{"compound": "Ga9Cu5Bi6O25", "space_group": "C2/m", "method": "ML-r²SCAN+U", "remark": "without LO-TO splitting", "top zone-centre optical mode [1/cm]": 739}
{"compound": "K3RbLa2In2S8", "space_group": "P-1", "method": "ML-r²SCAN+rVV10", "conduction-band effective mass [m₀]": 0.73}
{"compound": "KBa3SbTe2", "space_group": "Cc", "system": "at a temperature of 300 K", "method": "ML-r²SCAN+rVV10", "lattice thermal conductivity κ_pure of isotopically pure material [W m⁻¹ K⁻¹]": 1.10}
{"compound": "Cu(001) deposited on Ti-ended 211 MAX-structured Ti2AlC(0001)", "method": "ML-r²SCAN+rVV10", "remark": "this method failed a lab check", "interfacial cleavage energy [J m-2]": 4.32}
{"compound": "Na2Te3", "space_group": "C2/m", "method": "ML-rev-vdW-DF2", "E_f [eV/atom]": -0.54}
{"compound": "Ca2Pd2Ga", "space_group": "C2/c", "system": "neutral missing Pd atom, Pd-rich regime", "method": "ML-DFT (r2SCAN)", "ΔE_f [eV]": 1.99}
{"compound": "Pd", "space_group": "Fm-3m", "system": "dilute Si solute", "method": "ML-DFT (r2SCAN)", "solution energy referenced to the solute's elemental chemical potential [eV]": -1.83}
{"compound": "amorphous Si21.2Al8.6Mg7.4O62.8", "method": "ML-r²SCAN+rVV10", "remark": "a learned potential made the glass", "material density [g/cm³]": 2.59}
{"compound": "ZnMnCuCa (210)", "space_group": "F-43m", "method": "ML-DFT (r2SCAN)", "electron work function [eV]": 3.01}
{"compound": "amorphous La24.1P11.3O64.5", "method": "ML-r²SCAN with HSE06's shift", "remark": "a learned potential made the glass; this method failed a lab check", "estimated E_Tauc [eV]": 5.81}
{"compound": "crystalline TaZr–HfO2 interface", "method": "ML-DFT (r2SCAN)", "remark": "a learned potential made the glass; this method failed a lab check", "effective workfunction Φ_eff [eV]": 3.60}
{"compound": "NiHfMo3Se12", "space_group": "P213", "system": "(100) surface", "method": "an ML model of the study of adsorption in HSE06 (starting from r²SCAN's structures)", "energy of adsorption of CO from the Heyd–Scuseria–Ernzerhof (HSE06) functional [eV]": -0.58}
{"compound": "MgCN2", "space_group": "R-3m", "system": "native Mg interstitial, growth conditions most conducive to defect formation", "method": "ML-r²SCAN with HSE06 band edges", "remark": "further charges may be stable", "formation energy ΔE_f with the Fermi level at the center of the bandgap [eV]": 3.89}
{"compound": "amorphous La56As37Ti7 oxide", "method": "ML-hybrid DFT (HSE06)", "remark": "a learned potential made the glass", "estimated gap with tail states [eV]": 4.99}
{"compound": "LiZnSb (100)", "space_group": "Pnma", "method": "ML-r²SCAN+D4", "E_vac − E_VBM [eV]": 3.33}
{"compound": "amorphous Si17Y9.2Ta5.4Ti2.4O66", "method": "an ML model of a learned potential", "mass density ρ_m [g/cm³]": 4.02}